Estimated by a model fitted to DFT

Si (elemental silicon), O interstitial paired with a Mn interstitial; estimated HSE; complex binding energy (energy released on pairing) for (Mn$_\text{i}$-O$_\text{i}$)$^{+2}$ formed from Mn$_\text{i}^{+2}$ + O$_\text{i}^{0}$: 0.62 eV
GaN (gallium(III) nitride), interstitial N paired with a C substitutional on N; ML-estimated HSE; complex binding energy (energy released on pairing) for neutral pair from neutral constituents: 2.59 eV
ordered Hf$_{0.5}$Zr$_{0.5}$O$_2$ (space group Pc, No. 7), B substitutional on Hf paired with an Al substitutional on Hf, chemically ordered alloy; ML-estimated HSE; complex binding energy (energy released on pairing) for Fermi level at the host's own trapped hole's level: 1.02 eV
monoclinic hafnium dioxide, N interstitial paired with a La substitutional on Hf; ML-estimated HSE; complex binding energy (energy released on pairing) for (La$_\text{Hf}$-N$_\text{i}$)$^{-2}$ formed from La$_\text{Hf}^{-1}$ + N$_\text{i}^{-1}$: 0.16 eV
4H-carborundum, Cr interstitial paired with a C vacancy defect; estimated HSE; complex binding energy (energy released on pairing) for p-type limit, E$_F$ = E$_v$: -0.39 eV
ZnO (zinc(II) oxide), Cu substitutional on Zn paired with an As substitutional on Zn; surrogate HSE; complex binding energy (energy released on pairing) for (As$_\text{Zn}$-Cu$_\text{Zn}$)$^{+1}$ formed from As$_\text{Zn}^{+1}$ + Cu$_\text{Zn}^{0}$: 0.35 eV